Every entry in this file is a machine-learned estimate of what the listed functional would return, not a calculated or measured result. Some random noise has been added.

For reference, the estimated r2SCAN meta-GGA interfacial work of separation for the NiAl(110)/VSi-terminated V3Si(001) junction incorporating 2/3 ML of Si (remark: not checked against measurements) is 2.2 J m-2.
For TiN(001) in contact with C49-type TiSi2(001) across an interface containing an amount of B equivalent to 1/3 ML (remark: this method has passed no lab check, and failed one on pairs that react), the estimated r²SCAN+rVV10 film-substrate work of separation (including relaxation, with the impurity remaining on the surface where it is more stable) is about 2.2 J m-2.
In the estimated HSE06 hybrid DFT description of the complex formed by a Na interstitial defect and substitutional Ge in silicon (Si), the binding energy of the complex (positive means attraction) for neutral pair from neutral constituents is about 0.3 eV.
The estimated HSE06 hybrid DFT attachment energy (one extra neutral interstitial joining a neutral cluster, positive if bound) for one Ti atom in an interstitial position bound to a cluster of two S substituted next to a vacancy in α-germanium is 2.6 eV.
If estimated HSE06 hybrid DFT is used for diamond-cubic Ge (Fd-3m) containing interstitial Fe attached to a monovacancy with four Se substituted in its first shell, the resulting trapping energy (energy released when the neutral cluster binds one more neutral interstitial) is 1.5 eV.
Evaluating the interface segregation energy (lowest-energy interface site minus semiconductor bulk site) for substitutional Al at the junction of NiB and Si(110) (remark: an idealized interface) with estimated r2SCAN meta-GGA gives -1.8 eV.
Estimated HSE06 hybrid DFT puts the complex binding energy (neutral defects, isolated defects minus complex) for a complex of a calcium substitutional on molybdenum and a sodium interstitial in molybdenite (MoS2) (P63/mmc) at 1.6 eV.
For the Co(0001)/quartz-type SiO2(0001) interface with 4.9 atoms/nm² of Cr (remark: not checked against measurements), the estimated r2SCAN meta-GGA film-substrate work of separation (including relaxation, with the impurity remaining on the surface where it is more stable) is about 0.56 J m-2.
As for an interface holding B at an areal density of 11.2 nm^-2 between Cr(110) and NaF(001) (remark: this method failed a lab check: a work of adhesion's change between two substrates), the impurity-modified work of separation with estimated r²SCAN+rVV10 comes out at 0.50 J m-2.
The short answer is that the estimated HSE06 hybrid DFT binding energy (positive if they attract) (between neutral defects) for interstitial H next to interstitial Ti in wurtzite ZnO (P63mc) is about 1.7 eV.
Question: For the complex formed by Ga-site Ba and Ga-site Ca in CuAu-I ordered In<sub>0.5</sub>Ga<sub>0.5</sub>As (P-4m2, ordered alloy phase), what is the binding energy (positive if they attract) (between neutral defects) in estimated HSE06 hybrid DFT? Answer: 0.2 eV.
Using estimated HSE06 hybrid DFT, we find that the association energy for neutral defects (energy released on pairing) for the Pd-Cl pair (Pd$_{\mathrm{Ge}}$–Cl$_{\mathrm{i}}$) in diamond-cubic germanium (Fd$\bar{3}$m, no. 227) is 1.1 eV.
In estimated r2SCAN meta-GGA, the segregation energy (negative when the best interface site is more stable than a site inside the semiconductor) associated with Si on the Ge sublattice at the interface of Ge(111) with an overlayer of Zr5Ge3 (Mn5Si3 type) (remark: an idealized interface) is -0.37 eV.
In this work, the binding energy Eb for neutral defects (energy cost of separating the pair) for interstitial vanadium neighboring a Ge-for-Y substitution in cubic Y2O3 at the estimated HSE06 hybrid DFT level is about 2.5 eV.
What does estimated HSE06 hybrid DFT give for the association energy for neutral pair from neutral constituents (energy cost of separating the pair) of N on As's site next to interstitial Fe in cubic BAs (F-43m)? 1.5 eV.
The interstitial trapping energy (energy before capture minus energy after, neutral charge states throughout) obtained with estimated HSE06 hybrid DFT for diamond cubic Si (Fd-3m) containing the N interstitial attached to the Se3V complex is 1.91 eV.
We report the estimated r2SCAN meta-GGA work of separation for Ag(001) in contact with PtCoO2(01-12) across an interface containing 10.4 Cr atoms per square nanometre (remark: not checked against measurements) as 1.8 J m-2.
Estimated r2SCAN meta-GGA puts the interface segregation energy (referenced to the dopant inside the semiconductor, negative if the best interface site attracts it) for the P-on-Ge substitution placed at the Cr-on-Ge(111) interface (remark: an idealized interface) at -1.83 eV.
